Predictions of a model fitted to DFT for real and hypothetical materials.

ZnTiO3(10−14) (ilmenite type) covered by NiAl(110); ML-r2SCAN+rVV10 (remark: this method failed a lab check); work of separation: 1.22 J/m²
tetragonal BaHBr(101) on a cubic NaCl(110) substrate; ML-r2SCAN+rVV10 (remark: this method failed a lab check); work of separation: 0.51 J/m²
Sr10(AsO4)6S in P-3, No. 147; ML-r²SCAN; mean linear thermal expansion at 300 K: 12.4 ppm/K
β-AlIn0.5Ga0.5O3/β-Al1.5In0.25Ga0.25O3 on β-Al0.5Ga1.5O3(001); an ML model of a dielectric-dependent hybrid+SOC (remark: this method failed a lab check); hole barrier from the first layer into the second: 0.38 eV
CaO(110) (rock salt type) covered by Cd(0001); ML-r2SCAN+rVV10 (remark: this method failed a lab check); work of separation: 1.16 J/m²
Bi25.9Si13.8Mg3.5O30.7N26.1 glass; ML-r2SCAN+rVV10 (remark: a learned potential made the glass); density: 6.62 g/cm³
amorphous SiO2/HfO2 interface modified by an oxide layer of 75 at.% Ta and 25 at.% Y on a cation basis; ML-r²SCAN (remark: a learned potential made the glass; this method failed a lab check; the HfO2 is largely crystalline); threshold shift: -0.167 V
GaN–In0.0625Al0.4375Ga0.5N heterointerface grown on ZnO(0001); ML-HSE06+SOC (remark: this method failed a lab check); electron barrier from the first layer into the second: 0.32 eV
In2SiTe in I-42d, No. 122; ML-HSE06+D3; estimated band gap: 1.10 eV
In28.9Zn9.5Si2.9O58.7 glass; ML-r2SCAN+rVV10 (remark: a learned potential made the glass); density: 6.36 g/cm³
La13.5Nb10.5Ti9.8O66.2 glass; ML-r2SCAN+rVV10 (remark: a learned potential made the glass); Young's modulus: 87 GPa
a-P0.5Si0.5O1.64N0.41–4H-SiC interface; ML-r2SCAN with hybrid band edges (remark: a learned potential made the glass; this method failed a lab check); electron barrier: 3.65 eV
Cd3ClF5 in P3m1; ML-r2SCAN+rVV10 and HSE06; electronic permittivity: 2.71
Li2TiNbFe2Si2 in Cm, No. 8; ML-r²SCAN; electronic permittivity: 21.5
PbY2TiO6 (010) in P21/c, No. 14, from the bulk band edges; ML-HSE; ionization potential: 5.87 eV
Ti2PtCu in P21/m, No. 11; ML-r2SCAN, quasi-harmonic to first order; mean linear thermal expansion at 300 K by r2SCAN: 9.7 10⁻⁶/K
La2Pd5Sn3 in Ibam, No. 72; ML-r²SCAN; formation energy: -0.81 eV per atom
SrGa4AgIn2 in P-3m1, No. 164; ML-r²SCAN; estimated band gap: 0.00 eV
Ta2Te2O11 in P21/c; ML-HSE; estimated band gap: 3.79 eV
CaFeNiSb3O8 (001) in P-1, No. 2; ML-r²SCAN; ionization potential: 4.80 eV
GaSb/In0.4375Ga0.5625As on InP(001); ML-HSE06+SOC (remark: this method failed a lab check); hole barrier from the first layer into the second: 0.81 eV
LaAlO3–NaxAg1−xTaO3 (x = 0.5) heterointerface grown on SrSnO3(001); an ML model of a dielectric-dependent hybrid+SOC (remark: this method failed a lab check); hole barrier from the first layer into the second: -0.30 eV
β-(InxGa1−x)2O3 (x = 0.125)–β-(ScxLu1−x)2O3 (x = 0.375) heterointerface grown on β-Ga2O3(001); an ML model of a dielectric-dependent hybrid+SOC (remark: this method failed a lab check); electron barrier from the first layer into the second: 2.21 eV
amorphous SiO2/HfO2 with an oxide layer of 75% In and 25% Nb; ML-r²SCAN (remark: a learned potential made the glass; this method failed a lab check; the HfO2 is largely crystalline); threshold shift: -0.121 V
K2YBiS4 in Pnn2, Y vacancy; ML-r2SCAN+rVV10 with HSE06 band edges (remark: further charges may be stable); transition level above valence band (0/-1): 0.59 eV
Sr2AgPuO6 (110) in C2/m, No. 12, from the bulk band edges; ML-r2SCAN+U; ionization potential: 4.53 eV
Li3La2ScS6 in C2/m, No. 12; ML-r²SCAN; formation energy: -2.05 eV per atom
Ag16ZnBe7Ge8O32 in I-4, No. 82; ML-r2SCANh; formation energy: -1.45 eV per atom
Mg3Ag3Ga2 in C2/m, No. 12; ML-r²SCAN; shear modulus: 22.4 GPa
benitoite-type KMgP3O9, Cl_O; ML-HSE (remark: further charges may be stable); transition level above valence band (0/-1): 4.07 eV
amorphous Al50Ta20Fe15Sc15 oxide; ML-r²SCAN (remark: a learned potential made the glass); static dielectric constant: 13.3
Zr4AsSe5 in C2/m, No. 12, As and Se on each other's sites, charge: 0; ML-r²SCAN; energy to exchange two nearby atoms: 0.78 eV